Estimates for ideal, clean interfaces

When a TiAl3 (001)/CaMoO4 (001) junction is calculated with ML-r2SCAN+rVV10 (remark: this method failed a lab check: work of separation), the work of separation is 1.67 J/m².
We ran ML-r2SCAN+rVV10 on Pm-3m ThRh3(110) on Pn-3m Cu2O(110) (remark: this method failed a lab check: work of separation) and found that its work of separation is 3.1 J/m².
When Pm-3m YbIn(100) on Pm-3m CsCl(100) is calculated with ML-r2SCAN+rVV10 (remark: this method failed a lab check: work of separation), the work of separation is 0.59 J/m².
We ran ML-r2SCAN+rVV10 on an Ir3Si4 (100)/MoO3 (100) junction (remark: this method failed a lab check: work of separation) and found that its work of separation is 1.96 J/m².
We ran ML-r2SCAN+rVV10 on a Rh (111)/Nb5Te4 (110) junction and found that its work of separation is 2.48 J/m².
We ran ML-r2SCAN+rVV10 on a monoclinic MoTe2 (001)/tetragonal PbTiO3 (100) junction (remark: this method failed a lab check: work of separation) and found that its work of separation is 0.37 J/m².
We ran ML-r2SCAN+rVV10 on a CuS (0001)/Co2AlSi2 (01-11) junction and found that its work of separation is 1.57 J/m².
We ran ML-r2SCAN+rVV10 on a Sr3SnO (100)/W2B (101) junction and found that its work of separation is 2.21 J/m².
When a Th (100)/AgScO2 (01-12) junction is calculated with ML-r2SCAN+rVV10 (remark: this method failed a lab check: work of separation), the work of separation is 2.53 J/m².
When an YSb (100)/Ba2PdF6 (100) junction is calculated with ML-r2SCAN+rVV10 (remark: this method failed a lab check: work of separation), the work of separation is 1.56 J/m².
We ran ML-r2SCAN+rVV10 on a CaS (100)/Ba2PCl (10-14) junction and found that its work of separation is 0.52 J/m².
We ran ML-r2SCAN+rVV10 on a Pd7Se2 (001)/KMgF3 (100) junction (remark: this method failed a lab check: work of separation) and found that its work of separation is 0.5 J/m².
When a Gd2BiO2 (001)/LaRh2 (110) junction is calculated with ML-r2SCAN+rVV10, the work of separation is 2.77 J/m².
We ran ML-r2SCAN+rVV10 on a film of CoAl (110) on ZrSi2 (001) (C49 type) (remark: this method has passed no lab check, and failed one on pairs that react) and found that its work of separation is 3.05 J/m².
We ran ML-r2SCAN+rVV10 on P-62m TaN(10-10) on I4/mcm CuAl2(101) and found that its work of separation is 3.12 J/m².
We ran ML-r2SCAN+rVV10 on a Co2B (211)/HfSi2 (010) junction and found that its work of separation is 4.58 J/m².